Estimates, from a fitted model

ML-estimated Debye temperature Θ_D [K]
F2 (P63/mmc) is 156
Mg3LaSb is 282
Fe3F (Pm-3n) is 371
ReDySi is 290
SeFe0.36Al1.64 is 333
Ce3LiGe12C6 is 321
InLi5S4 is 373
Ti0.6Ge0.4Te2 is 184
Pd4Ca3Si4 is 328
AlTaSi is 436
LiErSe2 is 248
Pb0.96Cd0.04Te is 167
Ca3Ge4Rh4 is 280
CoTi3C4 is 818
KSc0.97Ga0.03Se2 is 272
Mn2SiB2O7 (P-421m) is 683
ScLaS6 (Pm-3m) is 300
SnLuS2 is 224
CsPrSe2 is 196
Zn3Si2Te6 is 185
Cu2Nb2O7 (Fd-3m) is 439
NiSb3 is 239
PRhIn is 282